Machine-learning estimates, not calculations

| crystal | theory | remark | interfacial work of separation [J m⁻²] |
|---|---|---|---|
| hexagonal BaAgSb(0001) covered by tetragonal Ta2Si(112) | ML-predicted r2SCAN+rVV10 | this method failed a lab check: work of separation | 1.5 |
| tetragonal Co2B(211) covered by fcc Co(100) | ML-predicted r2SCAN+rVV10 | - | 4.5 |
| Fm-3m HfN(100) on Fm-3m Li2Te(111) | ML-predicted r2SCAN+rVV10 | this method failed a lab check: work of separation | 0.7 |
| Fm-3m RbCl(110) on Pm-3m TlBr(110) | ML-predicted r2SCAN+rVV10 | - | 0.3 |
| cubic NaBr(110) covered by orthorhombic Y3Ge5(001) | ML-predicted r2SCAN+rVV10 | this method failed a lab check: work of separation | 0.3 |
| hexagonal PtSb(10-11) covered by tetragonal NbAs(001) | ML-predicted r2SCAN+rVV10 | - | 3.7 |
| tetragonal TiAl3(112) covered by tetragonal Pt3Ge(112) | ML-predicted r2SCAN+rVV10 | - | 4 |
| cubic Cu3TaS4(110) covered by rhombohedral MoS2(0001) | ML-predicted r2SCAN+rVV10 | - | 0.4 |
| tetragonal PrOI(001) covered by cubic SrO(100) | ML-predicted r2SCAN+rVV10 | - | 0.2 |
| SiO2(001) (P41212) covered by fcc Cu(100) | ML-predicted r2SCAN+rVV10 | this method failed a lab check: work of separation | 1.6 |
| C40 NbGe2(10-10) covered by fcc Pt(100) | ML-predicted r2SCAN+rVV10 | - | 4.5 |
| orthorhombic BaZnF4(010) covered by cubic Ni3Ge(100) | ML-predicted r2SCAN+rVV10 | this method failed a lab check: work of separation | 0.6 |